1. monoclinic TeSb$_{2}$ (#14), (12$\bar{1}$) facet, from the bulk band edges: ML-r2SCAN+rVV10 ionization potential 4.50 eV
2. triclinic C$_{28}$H$_{24}$N$_{2}$O$_{4}$S$_{2}$ (#2): ML-r2SCAN electronic permittivity by r2SCAN 3.17
3. tetragonal Ga$_{3}$Mn$_{2}$Ag (#123), (100) facet: ML-RPBE adsorption energy of OH by RPBE -0.33 eV
4. triclinic Sr$_{6}$Mg$_{8}$Hg$_{2}$S$_{5}$O$_{10}$ (#2): ML-r2SCAN+rVV10 predicted band gap 1.84 eV